Estimated by a model fitted to DFT

| formula | functional | remark | result |
|---|---|---|---|
| SrSn(010)/Pr2O2S(0001) junction | surrogate r2SCAN+rVV10 | this method failed a lab check: work of separation | work of separation per unit area 0.61 J/m^2 |
| FeAl6(001)/MnAl(001) junction | surrogate r2SCAN+rVV10 | - | work of separation per unit area 3.49 J/m^2 |
| NbC(100)/CoGa(110) junction | surrogate r2SCAN+rVV10 | - | work of separation per unit area 2.22 J/m^2 |
| Pm-3m CuAu3(110) on Pnma SrHfO3(001) | surrogate r2SCAN+rVV10 | this method failed a lab check: work of separation | work of separation per unit area 1.54 J/m^2 |
| Rh(001)/C-terminated W2C(110) (ζ-Fe2N type) | surrogate r2SCAN+rVV10 | this method has passed no lab check, and failed one on pairs that react | interface separation energy 4.32 J/m^2 |
| LaPd3(100)/ZnGa2Te4(100) junction | surrogate r2SCAN+rVV10 | this method failed a lab check: work of separation | work of separation per unit area 1.89 J/m^2 |
| c-BN(110)/Na2PtO2(001) junction | surrogate r2SCAN+rVV10 | - | work of separation per unit area 0.71 J/m^2 |
| Na(110)/SiO2(111) (α-cristobalite structure) | surrogate r2SCAN+rVV10 | this method failed a lab check: a work of adhesion's change between two substrates | interface separation energy 1.14 J/m^2 |
| TiTc(100)/CoSi2(110) junction | surrogate r2SCAN+rVV10 | - | work of separation per unit area 4.67 J/m^2 |
| Fm-3m Pd(110) on P6/mmm MgB2(10-11) | surrogate r2SCAN+rVV10 | - | work of separation per unit area 3.72 J/m^2 |
| ScRh3(110)/AlP(110) junction | surrogate r2SCAN+rVV10 | this method failed a lab check: work of separation | work of separation per unit area 3.44 J/m^2 |
| R-3m KTbS2(0001) on Fm-3m Rb2PtCl6(110) | surrogate r2SCAN+rVV10 | - | work of separation per unit area 0.3 J/m^2 |
| K(100)/Tb(0001) junction | surrogate r2SCAN+rVV10 | - | work of separation per unit area 0.53 J/m^2 |
| CoGe(100)/CaGeN2(110) junction | surrogate r2SCAN+rVV10 | this method failed a lab check: work of separation | work of separation per unit area 1.44 J/m^2 |
| GdAlO3(100)/ScNiBi(110) junction | surrogate r2SCAN+rVV10 | - | work of separation per unit area 1.14 J/m^2 |
| TbMg(110)/Ba3SiO5(112) junction | surrogate r2SCAN+rVV10 | this method failed a lab check: work of separation | work of separation per unit area 0.8 J/m^2 |
| C2/m Nb2Se(100) on P-4m2 AlInAs2(100) [zincblende (110)] | surrogate r2SCAN+rVV10 | this method failed a lab check: work of separation | work of separation per unit area 1.03 J/m^2 |
| cubic La(100)/Zr2Si(101) junction | surrogate r2SCAN+rVV10 | - | work of separation per unit area 2.37 J/m^2 |
| Cu(100)/ScB12(111) junction | surrogate r2SCAN+rVV10 | - | work of separation per unit area 4.16 J/m^2 |
| Ru(0001)/Ti2AlN(0001) junction | surrogate r2SCAN+rVV10 | - | work of separation per unit area 5.84 J/m^2 |
| Fm-3m KBr(110) on Pnma CaSnO3(001) | surrogate r2SCAN+rVV10 | - | work of separation per unit area 0.52 J/m^2 |
| Ge(110)/AlInN2(100) [wurtzite (11-20)] junction | surrogate r2SCAN+rVV10 | - | work of separation per unit area 2.06 J/m^2 |
| Rh(100)/ZnAl2O4(100) junction | surrogate r2SCAN+rVV10 | this method failed a lab check: work of separation | work of separation per unit area 1.83 J/m^2 |
| HoTl(100)/HfS2(0001) junction | surrogate r2SCAN+rVV10 | this method failed a lab check: work of separation | work of separation per unit area 2.08 J/m^2 |